Estimates from a network trained on simulations for known or invented materials:

fcc Au(111) contact on rhombohedral B<sub>6</sub>P(10-11); ML-r²SCAN+rVV10 with HSE06 band edges (remark: this method failed a lab check); Schottky barrier height for electrons 1.7 eV
Ga<sub>2</sub>AsP(001)/NiBi<sub>2</sub> interface; ML-r²SCAN with HSE06 band edges (remark: this method failed a lab check); Schottky barrier height for electrons 1.2 eV
Ta<sub>2</sub>ScO<sub>5</sub>N [Pnma, no. 62]; ML-DFT-HSE06; enthalpy of formation -2.8 eV/atom
melt-quenched amorphous In<sub>25</sub>Ga<sub>18</sub>Ge<sub>11</sub>Te<sub>46</sub>; ML-r²SCAN with HSE06's shift (remark: a learned potential made the glass; this method failed a lab check); estimated optical band gap (Tauc) 0.5 eV
In<sub>0.625</sub>Al<sub>0.375</sub>As<sub>0.875</sub>Sb<sub>0.125</sub>/In<sub>0.5625</sub>Al<sub>0.4375</sub>As<sub>0.4375</sub>Sb<sub>0.5625</sub> heterostructure, coherently strained to (001)-oriented GaSb; ML-HSE06+SOC (remark: this method failed a lab check); E<sub>v</sub>(In<sub>0.625</sub>Al<sub>0.375</sub>As<sub>0.875</sub>Sb<sub>0.125</sub>) - E<sub>v</sub>(In<sub>0.5625</sub>Al<sub>0.4375</sub>As<sub>0.4375</sub>Sb<sub>0.5625</sub>) -0.2 eV
ordered Mg<sub>0.5</sub>Zn<sub>0.5</sub>GaSnSb<sub>3</sub> [I-42d, no. 122]; ML-r²SCAN+rVV10; enthalpy of formation -0.2 eV/atom
CdMg2S3 [Fdd2], Na on Cd's site; an ML model of the study of a defect (r²SCAN, against HSE06's band edges, with one trapped carrier's self-interaction removed) (remark: further charges may be stable); defect formation energy (DFE) with E<sub>F</sub> at the center of the band gap, under defect-favoring growth conditions 0.5 eV
YLaWO6 [P-31c], at 300 K; ML-DFT-r2SCAN; lattice thermal conductivity κ<sub>pure</sub> of isotopically pure material 3.1 W m⁻¹ K⁻¹
Cu(001) on TiN(001) (rock salt structure); ML-r²SCAN+rVV10 (remark: this method failed a lab check); interface separation energy 1.9 J m-2
Ga<sub>2</sub>SiSe [I-42d, no. 122], nickel atom occupying a gallium lattice site (Ni<sub>Ga</sub>), in the growth limit that most favours this defect; ML-r²SCAN with HSE06 band edges (remark: further charges may be stable); E<sub>form</sub> (E<sub>F</sub> at midgap) 2.4 eV
SrNb<sub>2</sub>O<sub>11</sub>P<sub>2</sub> [P-1, no. 2]; ML-DFT-r2SCAN; m<sub>e</sub>* 3 mₑ
amorphous Sn47In21Ga19Zn13 oxide; ML-r²SCAN+rVV10 (remark: a learned potential made the glass); density ρ 6.4 g/cm^3